| compound | space group | case | theory | remark | result |
|---|---|---|---|---|---|
| Cs$_{2}$K$_{4}$Cu$_{2}$AgSb$_{3}$ | Cmcm | 300 K | ML-r²SCAN+rVV10 | - | κ$_{L}$ (isotopically pure) 0.60 W/m-K |
| Al0.875Ga0.125As/Ge0.9375Sn0.0625 on Zn0.875Cd0.125Se(001) | - | - | ML-HSE06 + SOC | this method failed a lab check | band offset VBM(Al$_{0.875}$Ga$_{0.125}$As) − VBM(Ge$_{0.9375}$Sn$_{0.0625}$) -1.24 eV |
| CaNdCo$_{2}$ | R3m | one cobalt and one calcium atom with their lattice sites swapped, charge: 0 | ML-DFT-r2SCAN | - | energy cost of swapping two nearby atoms 2.79 eV |
| Ag$_{8}$Sr$_{7}$VF$_{32}$ | I4/mmm | - | ML-r²SCAN0 | - | estimated E$_{gap}$ 1.03 eV |
| Sr12Pt5P | C2/m | - | ML-r²SCAN+rVV10 | - | plasma frequency ω$_{p}$ 1.92 eV |
| amorphous Sc oxynitride with 38% N | - | - | ML-DFT-HSE06 | a learned potential made the glass | estimated band gap including tail states 3.41 eV |
| amorphous In62Ga22Sn16 oxide | - | - | ML-r²SCAN+rVV10 | a learned potential made the glass | volumetric mass density 6.54 g cm⁻³ |
| a-Te-Ge-S-Y (29 at.% Ge, 29 at.% S and 11 at.% Y, balance Te) | - | - | ML-r²SCAN+rVV10 | a learned potential made the glass | volumetric mass density 4.59 g cm⁻³ |
| ScZr$_{3}$C$_{3}$Sb | P6$_{3}$mc | - | ML-DFT-r2SCAN | - | enthalpy of formation -0.94 eV/atom |
| Tm$_{3}$ReC$_{4}$ | Pmmm | (110) surface | ML-r²SCAN+rVV10 | - | work function Φ 3.42 eV |
| amorphous titanium magnesium oxide (Mg/(Ti+Mg) = 0.37) | - | - | ML-r²SCAN+rVV10 | a learned potential made the glass | volumetric mass density 3.69 g cm⁻³ |
| AcWO$_{4}$Cl | P2$_{1}$/c | - | ML-DFT-r2SCAN | - | mean linear CTE at 300 K 10.4 ppm/K |